Surrogate-model predictions

When Si at a Hf site beside an In_Hf substitution in polar orthorhombic HfO2 is calculated with estimated HSE06 (remark: shallow levels aren't counted), the location of ε(+1/0) above the valence band edge is 0.63 eV.
When the Li interstitial as a nearest neighbour of one In atom in place of a host Ga atom in beta-Ga2O3 (space group C2/m) is calculated with estimated HSE06, the charge-neutral pair binding energy is 0.03 eV.
We ran ML-predicted HSE06 on the interstitial I atom with charge -1 in fluorite CaF2 and found that its activation energy for migration is 1.37 eV.
When the interstitial Co atom in the +2 charge state in tetragonal ZrO2 is calculated with ML-HSE06, the rate-limiting migration barrier is 2.22 eV.
When substitutional C on the Ta sublattice diffusing with a Ta vacancy in TaN (WC-type) is calculated with ML-estimated r2SCAN, the migration barrier is 3.87 eV.
When a nearest-neighbor pair of a Si atom occupying an O site and Ge replacing an Al atom in rhombohedral LaAlO3 is calculated with ML-predicted HSE06, the charge-neutral pair binding energy is 2.49 eV.
When the Sn_In substitutional defect and one Li atom in place of a host In atom side by side in bixbyite In2O3 is calculated with ML-predicted HSE06 (remark: shallow levels aren't counted), the thermodynamic 0/-1 level above the valence band is 0.93 eV.
We ran estimated HSE06 on the C_N-Cd_Si complex in orthorhombic Si2N2O and found that its binding energy of the neutral pair is 1.16 eV.
We ran ML-predicted HSE06 on a nearest-neighbor pair of interstitial Cr and Br at a Te site in zinc-blende CdTe and found that its fixed-charge binding energy for Br_Te(+1) + Cr_i(+1) → Br_Te–Cr_i(+2) is -0.12 eV.
We ran ML-predicted r2SCAN on Mo_Ta with a neighbouring V_Ta in rock-salt TaC and found that its migration barrier is 5.02 eV.
When Se(Ti) diffusing via V(Ti) in TiC (rock-salt) is calculated with ML-estimated r2SCAN, the kinetic barrier to long-range diffusion is 5.25 eV.
We ran surrogate HSE06 on a single Si atom replacing Zn and a single Ba atom replacing Zn on neighbouring sites in wurtzite ZnO and found that its energy lowering upon pairing, Ba_Zn(0) + Si_Zn(+2) → Ba_Zn–Si_Zn(+2) is 0.23 eV.
When Se on C's site next to interstitial Li in diamond is calculated with ML-predicted HSE06, the binding energy with pair and constituents neutral is 2.37 eV.
We ran estimated HSE06 on one Bi atom in place of a host Si atom with an extra Mn atom between lattice sites as its nearest neighbour in silicon and found that its binding energy (positive if they attract) (Bi_Si(+1) + Mn_i(0) → Bi_Si–Mn_i(+1)) is 0.17 eV.
We ran ML-predicted HSE06 on the nearest-neighbour pair of Re substituting for Ga and the As_N substitutional defect in alpha-GaN and found that its neutral binding energy is 0.59 eV.
When interstitial Li next to interstitial Mn in 2H-WSe2 (space group P63/mmc) is calculated with ML-predicted HSE06 (remark: shallow levels aren't counted), the distance of the +1/0 level below the conduction band is 0.13 eV.